Surrogate-model predictions

According to ML-estimated HSE06, a complex of an Au-for-Si substitution and a N-for-C substitution in 4H-silicon carbide (No. 186) has a binding energy (positive if they attract) (Fermi level at the conduction band's bottom) of 2.46 eV.
According to ML-estimated HSE06, a complex of a Si-for-Al substitution and a Te-for-N substitution in aluminum nitride has a binding energy (positive if they attract) (Si_Al(+1) + Te_N(+1) → Si_Al–Te_N(+2)) of -0.37 eV.
At the ML-predicted HSE06 level, a complex of a Be interstitial defect and a N interstitial defect in monoclinic hafnium oxide shows a binding energy (positive if they attract) (Fermi level at the host's own trapped hole's level) of -0.83 eV.
At the ML-predicted HSE06 level, Zr on Ga's site next to interstitial K in beta-Ga2O3 (C2/m) shows a binding energy (positive if they attract) (Fermi level at the host's own trapped hole's level) of -0.35 eV.
At the ML-estimated r2SCAN level, interstitial vanadium diffusion in rhombohedral lanthanum aluminate (+2 charge state) shows a migration barrier of 1.95 eV.
According to estimated HSE06, a complex of an Al-for-Si substitution and a Nb-for-Si substitution in hafnium silicate (No. 141) has a binding energy (positive if they attract) (Al_Si(-1) + Nb_Si(-1) → Al_Si–Nb_Si(-2)) of -0.23 eV.
According to estimated HSE06, a complex of Se on a lattice site and a Mn interstitial defect in silicon (remark: shallow levels aren't counted) has a transition level above valence band (+2/+1) of 0.18 eV.
At the surrogate HSE06 level, a complex of a Be-for-Ge substitution and a Ca-for-Ge substitution in rutile germanium dioxide (No. 136) shows a binding energy (positive if they attract) (between neutral defects) of 1.98 eV.
At the ML-HSE06 level, a complex of a Li interstitial defect and a vanadium interstitial defect in disilicon dinitride oxide (No. 36) shows a binding energy (positive if they attract) (between neutral defects) of 2.4 eV.
At the ML-predicted HSE06 level, Ga on Zn's site next to Zr on Ga's site in InGaZnO4 (P2/m) (an ordered alloy) shows a binding energy (positive if they attract) (Fermi level at the conduction band's bottom) of -0.28 eV.
According to ML-estimated HSE06, B on Ge's site next to Mg on Ge's site in zinc-blende SiGe (F-43m) (an ordered alloy) has a binding energy (positive if they attract) (between neutral defects) of 0.38 eV.
According to estimated HSE06, a complex of a Ni-for-Mg substitution and a P-for-O substitution in magnesium oxide has a binding energy (positive if they attract) (Fermi level at the valence band's top) of -0.26 eV.